Machine-learned estimates follow: all values approximate what the named method would give, and none is a calculation or measurement. Some random noise has been added.

According to ML-r2SCAN, the segregation energy (energy change on moving the dopant from inside the semiconductor to its most stable interface site) for the C_Si substitutional defect at the interface between TiPt3 and Si(111) (remark: an idealized interface) equals -0.2 eV.
For C occupying one Si site where ScGa2 (relaxed from COD 1523235) meets Si(001) (remark: an idealized interface), the segregation energy (dopant energy at the best interface site minus that inside the semiconductor) at the ML-r2SCAN level of theory is -1.0 eV.
ML-r2SCAN segregation energy per dopant atom for Sn on the Si sublattice at the plane of contact between Ni3Ge and Si(001) (remark: an idealized interface): -0.2 eV.
The ML-r2SCAN result for the interfacial dopant segregation energy of the Zr interstitial located at the Si(001)/a-Lu0.8Ti0.2O1.6 boundary (remark: an idealized interface; a learned potential made the glass) is -1.3 eV.
Evaluating the segregation energy (final minus initial energy as the dopant leaves the semiconductor interior for the best interface site) for a single Co interstitial at the interface between Gd5Si3 and Si(111) (remark: an idealized interface) with ML-r2SCAN gives -1.6 eV.
As for the S_Ge substitutional defect at the buried interface of Cu (fcc)-covered Ge(001) (remark: an idealized interface), the segregation energy per dopant atom with ML-r2SCAN comes out at -2.3 eV.
In this work, the segregation energy (energy change on moving the dopant from inside the semiconductor to its most stable interface site) for an interstitial C atom in the interfacial region of LaB6/Si(001) (remark: an idealized interface) at the ML-r2SCAN level is about -2.8 eV.
Next is In substituting for Ge at the interface of Ge(110) with an overlayer of HfN (rock salt) (remark: an idealized interface), where ML-r2SCAN puts the segregation energy per atom (most stable interface position minus a position inside the semiconductor) at -0.2 eV.
The value we adopt for the ML-r2SCAN segregation energy (best interface site versus semiconductor bulk, negative values favour pile-up) of the W (bcc)/Ge(110) heterointerface hosting interstitial Zr (remark: an idealized interface) is -3.1 eV.
We report the ML-r2SCAN interfacial segregation energy for Ta at an interstitial site at the buried interface of Sn-covered Si(110) (remark: an idealized interface) as about -1.6 eV.
With exchange and correlation described by ML-r2SCAN, the segregation energy (negative when the best interface site is more stable than a site inside the semiconductor) for the Ta_i defect at the plane of contact between Mg and Si(110) (remark: an idealized interface) is -1.84 eV.
Question: For the Sc_i defect at the Si(111) face beneath a layer of Cr (bcc) (remark: an idealized interface), what is the segregation energy (dopant energy at the best interface site minus that inside the semiconductor) in ML-r2SCAN? Answer: about -2.5 eV.
The segregation energy (final minus initial energy as the dopant leaves the semiconductor interior for the best interface site) for the FeGe (FeSi type)/Ge(110) interface with an interstitial Cl atom (remark: an idealized interface), according to ML-r2SCAN, is -3.0 eV.
The segregation energy (dopant energy at the best interface site minus that inside the semiconductor) for the Sb/Si(111) heterointerface hosting substitutional C (remark: an idealized interface), according to ML-r2SCAN, is about -0.2 eV.
Density functional theory with ML-r2SCAN puts the segregation energy (energy change on moving the dopant from inside the semiconductor to its most stable interface site) for interstitial Hf at the boundary between Si(111) and a film of Er (remark: an idealized interface) at -0.9 eV.
